Machine-learning estimates, not calculations

A complex of In replacing a Ga atom and the N vacancy in wurtzite GaN was studied in ML-predicted HSE06 (remark: shallow levels aren't counted), where its thermodynamic +3/+2 level above the valence band equals 0.16 eV.
Within ML-HSE06, the +2 state of interstitial Cu in BeO (P63mc) (wurtzite) is found to have a migration barrier of 0.93 eV.
P on B's site next to interstitial O in zinc-blende BAs was studied in ML-predicted HSE06 (remark: shallow levels aren't counted), where its transition level below conduction band (+2/+1) equals 0.93 eV.
Within surrogate HSE06, an extra, interstitial fluorine atom beside a vacant carbon site in 3C-SiC (F-43m) is found to have a binding energy (positive if they attract) (between neutral defects) of 4.18 eV.
A complex of substitutional La on the Ga sublattice and Mg substituting for Ga in beta-Ga2O3 (C2/m) was studied in ML-estimated HSE06, where its charge-conserving binding energy for La_Ga(0) + Mg_Ga(-1) → La_Ga–Mg_Ga(-1) equals 0.07 eV.
The +3 state of vacancy-assisted Cl on As sites (with V_As) in GaAs (F-43m) (zinc-blende) was studied in estimated r2SCAN, where its migration barrier equals 2.31 eV.
Within ML-predicted HSE06, the Ba_C-N_C complex in diamond (remark: shallow levels aren't counted) is found to have a 0/-1 level, VBM-referenced of 2.29 eV.
Within ML-estimated HSE06, a nearest-neighbor pair of Mg in place of one Al atom and Be substituting for Al in θ-Al2O3 (remark: shallow levels aren't counted) is found to have a +1/0 charge-state transition energy above the VBM of 0.33 eV.